Task: estimate the ML-HSE06 result for Mn on Cu's site in CuMn2InS4 (I-42m) (remark: further charges may be stable).
Answer: donor level (1+/0) above Ev 2.1 eV